1. CO₆Zr₂ (#2): ML-r2SCAN+rVV10 CBM effective mass 2.19 mₑ
2. NaOsO3 (Pnma): ML-r²SCAN CBM effective mass 0.69 mₑ